# ML estimates for known or invented materials

Cu2Nb2O7 [C2/c], (010) facet, from the bulk band edges / ML-HSE06 / ionization potential 8.18 eV